Surrogate-model predictions

P63/mmc MnAs(10-10) on Fd-3m CoAl2O4(100) by ML-r²SCAN+rVV10 (remark: this method failed a lab check: work of separation) -> work of separation 1.57 J/m²
orthorhombic MoP₂(021) deposited on hexagonal SrCuAs(0001) by ML-r²SCAN+rVV10 (remark: this method failed a lab check: work of separation) -> work of separation 1.22 J/m²
P42/mnm MgF2(110) on P213 FeSi(100) by ML-r²SCAN+rVV10 -> work of separation 0.71 J/m²
B2 TbMg(111) deposited on chalcopyrite AgGaTe₂(110) by ML-r²SCAN+rVV10 (remark: this method failed a lab check: work of separation) -> work of separation 2.25 J/m²
monoclinic Nb₆C₅(11-1) deposited on orthorhombic Ti₆Ge₅(110) by ML-r²SCAN+rVV10 -> work of separation 3.82 J/m²
Pnma IrGe(001) on Cmc21 Zn2PN3(100) by ML-r²SCAN+rVV10 (remark: this method failed a lab check: work of separation) -> work of separation 1.71 J/m²
hexagonal Ti(0001) deposited on orthorhombic YGe(010) by ML-r²SCAN+rVV10 -> work of separation 3.19 J/m²
orthorhombic Sr₂PdO₃(001) deposited on hexagonal CaAgAs(0001) by ML-r²SCAN+rVV10 -> work of separation 0.8 J/m²
CsCl-type NdZn(111) deposited on fcc Pt(100) by ML-r²SCAN+rVV10 -> work of separation 4.71 J/m²
C15 LuIr₂(100) deposited on cubic Ca(100) by ML-r²SCAN+rVV10 -> work of separation 2.78 J/m²
tetragonal BaCu₂O₂(001) deposited on trigonal CaMg₂Bi₂(0001) by ML-r²SCAN+rVV10 -> work of separation 1.62 J/m²
rhombohedral GaF₃(0001) deposited on trigonal CaMg₂Sb₂(0001) by ML-r²SCAN+rVV10 -> work of separation 2.22 J/m²
cubic CoGa(110) deposited on monoclinic Cu₂SnS₃(010) by ML-r²SCAN+rVV10 (remark: this method failed a lab check: work of separation) -> work of separation 1.28 J/m²
tetragonal TaP(001) deposited on tetragonal TaAs(001) by ML-r²SCAN+rVV10 -> work of separation 6.53 J/m²
Au(111) in contact with MgSiN₂(100) by ML-r²SCAN+rVV10 (remark: this method failed its lab check) -> work of separation 1.39 J/m²
Cu(001) in contact with β-silicon nitride-type Si₃N₄(0001) by ML-r²SCAN+rVV10 (remark: this method failed its lab check) -> work of separation 1.66 J/m²
cubic CoSi(110) deposited on cubic AlSb(110) by ML-r²SCAN+rVV10 (remark: this method failed a lab check: work of separation) -> work of separation 1.62 J/m²
cubic HfW₂(110) deposited on tetragonal MoO₂(100) by ML-r²SCAN+rVV10 -> work of separation 3.54 J/m²
trigonal La₂O₂S(0001) deposited on trigonal La₂O₃(01-11) by ML-r²SCAN+rVV10 -> work of separation 1.4 J/m²
hexagonal LaGa₂(10-12) deposited on orthorhombic Cu₃Sn(001) by ML-r²SCAN+rVV10 -> work of separation 1.98 J/m²
tetragonal MoSi₂(101) deposited on orthorhombic BaH₂(100) by ML-r²SCAN+rVV10 (remark: this method failed a lab check: work of separation) -> work of separation 1.48 J/m²
hexagonal WC(10-10) deposited on monoclinic Y₂SiO₅(10-1) by ML-r²SCAN+rVV10 (remark: this method failed a lab check: work of separation) -> work of separation 0.91 J/m²
NaCl-type HoAs(100) deposited on tetragonal Ta₂Se(001) by ML-r²SCAN+rVV10 -> work of separation 0.57 J/m²
cubic TaIr₃(111) deposited on tetragonal Ir₃Si(101) by ML-r²SCAN+rVV10 -> work of separation 5.73 J/m²
rhombohedral Ni₃C(10-14) deposited on cubic ScS(100) by ML-r²SCAN+rVV10 -> work of separation 2.83 J/m²
tetragonal Ni₂B(101) deposited on PbFCl-type NdOCl(001) by ML-r²SCAN+rVV10 (remark: this method failed a lab check: work of separation) -> work of separation 0.58 J/m²
Nb(110) in contact with Mo-terminated MoB₂(0001) by ML-r²SCAN+rVV10 (remark: this method has passed no lab check, and failed one on pairs that react) -> work of separation 5.11 J/m²
Pnma PtGe(001) on P4/nmm LaSF(101) by ML-r²SCAN+rVV10 (remark: this method failed a lab check: work of separation) -> work of separation 0.83 J/m²
cubic MgPd(111) deposited on cubic YMg(110) by ML-r²SCAN+rVV10 -> work of separation 2.85 J/m²
Ce(001) in contact with TaN-terminated Ta₂N(11−21) by ML-r²SCAN+rVV10 (remark: this method has passed no lab check, and failed one on pairs that react) -> work of separation 2.91 J/m²
trigonal Ni₂In₃(10-10) deposited on hexagonal PtSb(10-10) by ML-r²SCAN+rVV10 -> work of separation 2.46 J/m²
orthorhombic Ba₂ZnBi₂(010) deposited on orthorhombic Si₂CN₄(100) by ML-r²SCAN+rVV10 -> work of separation 0.71 J/m²